Surrogate-model predictions for possibly hypothetical materials (not first-principles results).

formula; symmetry; theory; plasma frequency [eV]
Fe2Rh3Pt3; Pmmm, orthorhombic; ML-r2SCAN meta-GGA; 5.08